# Neural-network predictions for materials that may not exist

| compound | symmetry | functional | rigidity modulus [GPa] |
|---|---|---|---|
| Ge₁₂H₁₄AgN₃O₃S | Pc | ML-r²SCAN+rVV10 | 9.5 |